TiMn4Sb3Se5O6 in No. 14 by ML-HSE06 → predicted band-gap energy 1.40 eV
NaSbTe3O12·H2O in No. 1 by ML-HSE06 → predicted band-gap energy 2.82 eV
RbTcO2F4 in P-421m by ML-HSE06 → predicted band-gap energy 4.40 eV
LiBa4AlSb4 in No. 50 by ML-HSE06 with spin-orbit coupling → predicted band-gap energy 0.76 eV
C30H38N4O6S2 in No. 2 by ML-HSE06 → predicted band-gap energy 3.60 eV
Zn2Ti3O8 in No. 36 by ML-DD-r²SCANH with spin-orbit coupling → predicted band-gap energy 4.69 eV
KTl2PaF8 in No. 119 by ML-HSE06 → predicted band-gap energy 4.54 eV
Tl2Ga3In3Te10 in No. 155 by ML-HSE06 → predicted band-gap energy 1.67 eV
Ba3CdTa2O9 in No. 164 by ML-HSE06 → predicted band-gap energy 5.16 eV
ZrIr2In in No. 123 by ML-HSEsol → predicted band-gap energy 0.00 eV
Ca4P2S in No. 122 by ML-GW (G0W0@HSE06) → predicted band-gap energy 3.06 eV
K2Mg6Ta6Sn3O28 in No. 13 by an ML model of an optimally tuned hybrid with spin-orbit coupling → predicted band-gap energy 6.46 eV
HfTiLu4O8Cl4 in No. 4 by ML-HSE06 → predicted band-gap energy 4.57 eV
CoH25C23N19 in Pnn2 by ML-HSE06 with spin-orbit coupling → predicted band-gap energy 3.80 eV
Ba4FeCo2OsO12 in No. 65 by ML-HSE06 → predicted band-gap energy 0.91 eV
SiGaSnS4 in I-4 by ML-HSE06 → predicted band-gap energy 0.54 eV